Estimates for ideal, clean interfaces

estimated r2SCAN+rVV10 predicts that cubic Fe (110) grown on hexagonal Ru7B3 (10-10) has a work of separation of 4.83 J/m².
estimated r2SCAN+rVV10 predicts that hexagonal Hf (10-10) grown on hexagonal TaSi2 (10-10) has a work of separation of 4.18 J/m².
estimated r2SCAN+rVV10 gives rhombohedral Ba3As2O8 (0001) grown on tetragonal SnO2 (101) a work of separation of 0.61 J/m².
estimated r2SCAN+rVV10 gives D8m W5Si3 (110) grown on hexagonal Ru (10-10) a work of separation of 5.38 J/m².
estimated r2SCAN+rVV10 gives face-centered cubic Pt (111) grown on hexagonal SrCuAs (11-20) (remark: this method failed a lab check: work of separation) a work of separation of 2.66 J/m².
estimated r2SCAN+rVV10 predicts that Fm-3m Li2S(110) on Fd-3m Mg2GeO4(110) has a work of separation of 1.76 J/m².
estimated r2SCAN+rVV10 predicts that orthorhombic CoB (110) grown on orthorhombic Pd3Te2 (010) has a work of separation of 2.75 J/m².
estimated r2SCAN+rVV10 gives Pm-3n Mo3Si(110) on Im-3m Nb(110) a work of separation of 4.74 J/m².
estimated r2SCAN+rVV10 gives cubic YH2 (111) grown on cubic Laves phase YRh2 (100) a work of separation of 2.26 J/m².
estimated r2SCAN+rVV10 gives cubic LaPd3 (111) grown on orthorhombic Ag2SO4 (001) (remark: this method failed a lab check: work of separation) a work of separation of 2.08 J/m².
estimated r2SCAN+rVV10 gives cubic ZrB12 (111) grown on cubic Na2S (111) (remark: this method failed a lab check: work of separation) a work of separation of 0.69 J/m².
estimated r2SCAN+rVV10 gives SiO2 (101) [P41212] grown on orthorhombic LaBO3 (100) a work of separation of 2.77 J/m².
estimated r2SCAN+rVV10 gives Cmcm TiSi2(010) on Pna21 ZnSiN2(010) (remark: this method failed a lab check: work of separation) a work of separation of 3.2 J/m².
estimated r2SCAN+rVV10 predicts that Pm-3m VRh3(110) on Fd-3m Si(110) (remark: this method failed a lab check: work of separation) has a work of separation of 5.23 J/m².
estimated r2SCAN+rVV10 gives cubic YB12 (100) grown on orthorhombic ZrSi (111) a work of separation of 3.2 J/m².
estimated r2SCAN+rVV10 gives cubic Fe (110) grown on cubic GaAs (111)B (remark: this method failed a lab check: work of separation) a work of separation of 2.62 J/m².